Machine-learning estimates, not calculations

ML-HSE06 gives the complex formed by a F dopant on an O site and an I dopant on an O site in m-HfO₂ a binding energy for F_O[+] + I_O[7+] -> (F_O–I_O)[8+] (energy cost of separating the pair) of -1.03 eV.
estimated HSE06 predicts that the complex formed by an Al dopant on a Ga site and a P dopant on a Ga site in monoclinic Ga₂O₃ has a binding energy for Fermi level in the middle of the gap (energy cost of separating the pair) of 0.03 eV.
ML-predicted HSE06 predicts that the complex formed by a Hf dopant on an In site and a Se dopant on an O site in monoclinic InGaZnO₄ (P2/m) (ordered alloy) has a binding energy for Hf_In[+] + Se_O[0] -> (Hf_In–Se_O)[+] (energy cost of separating the pair) of -0.08 eV.
ML-predicted HSE06 gives the complex formed by a Cd dopant on a Ga site and a Ti dopant on a Ga site in wurtzite GaN (P6₃mc) a binding energy for Fermi level in the middle of the gap (energy cost of separating the pair) of 0.66 eV.
estimated HSE06 gives interstitial Cl next to interstitial H in 2H-MoS2 (P63/mmc) a binding energy for neutral pair from neutral constituents (energy cost of separating the pair) of 1.25 eV.
ML-HSE06 predicts that C on O's site next to Cl on O's site in bixbyite In2O3 (Ia-3) has a binding energy for C_O[6+] + Cl_O[+] -> (C_O–Cl_O)[7+] (energy cost of separating the pair) of -1.75 eV.
ML-estimated HSE06 predicts that the complex formed by a Mn dopant on a Zr site and a Cl interstitial in monoclinic ZrO₂ has a binding energy for Mn_Zr[-] + Clᵢ[+] -> (Mn_Zr–Clᵢ)[0] (energy cost of separating the pair) of 1.09 eV.
surrogate HSE06 gives the complex formed by a Cu interstitial and a N interstitial in alpha-quartz SiO₂ a binding energy for neutral pair from neutral constituents (energy cost of separating the pair) of 4.63 eV.
estimated HSE06 predicts that the complex formed by a C dopant on a P site and a Hf dopant on an In site in zinc-blende InP (F-43m) has a binding energy for C_P[-] + Hf_In[+] -> (C_P–Hf_In)[0] (energy cost of separating the pair) of 0.42 eV.
surrogate HSE06 predicts that La on Al's site next to interstitial Co in theta-Al2O3 (C2/m) has a binding energy for neutral pair from neutral constituents (energy cost of separating the pair) of 0.4 eV.
estimated HSE06 predicts that the complex formed by a Si dopant on an Y site and a Zn dopant on an Y site in cubic Y₂O₃ (Ia-3) has a binding energy for Fermi level at the conduction band minimum (energy cost of separating the pair) of 0.03 eV.
ML-HSE06 gives Be on Si's site next to vanadium (V, which isn't a vacancy) on Si's site in zinc-blende SiGe (F-43m) (an ordered alloy) a binding energy for Be_Si[2-] + vanadium_Si[0] -> (Be_Si–vanadium_Si)[2-] (energy cost of separating the pair) of 0.1 eV.